CrNaSe5Zn3 (Ama2) was studied in ML-r²SCAN, where its lead of parallel spins over the best other order equals -2 meV per magnetic atom. AgNdSe2 (R-3m) was studied in ML-r²SCAN and r²SCAN+rVV10, where its electronic polarisability equals 17.1 Å³ per formula unit. Nb3VW4 (P4/mmm) was studied in ML-r²SCAN, where its wavelength (dip in reflectance) equals 448 nm. Within ML-r²SCAN, Mn6Rh5Pt (Ccce) is found to have an elastic constant (C66) of 94.4 GPa. ordered Sr0.5Ca0.5Ge (Pnma) was studied in ML-r²SCAN, where its states at the Fermi level equals 0.297 per eV per atom. Within ML-HSE06, popovite (As2Cu5O10) is found to have an electronic polarisability of 22.5 Å³ per formula unit. Cu6InMg (Pmm2) was studied in ML-r²SCAN, where its reflectance (633 nm) equals 89.1 %. Sn3Sr5 (I4/mcm) was studied in ML-r²SCAN, where its net magnetic moment equals 0.007 μB/atom. Ge4In5Ir6Ni4Si6 (P23) was studied in ML-r²SCAN, where its interband ε2 (0.75 eV) equals 39.4. Within ML-r²SCAN, Ba10O16Sr4Ti (P2_1/c) is found to have a vibrational free energy (200 K) of 16.4 meV/atom. Ca3O14Si5Zn (P321) was studied in ML-r²SCAN, where its largest longitudinal d equals 1.2 pC/N. Ni2O6Te (P312) was studied in ML-r²SCAN+U, where its predicted least direct gap equals 0.95 eV.